Neural-network predictions for materials that may not exist.

[ML-r2SCAN meta-GGA] cubic Ag (space group Fm-3m), dilute limit of S doping: solution energy relative to the elemental solute = 0.4 eV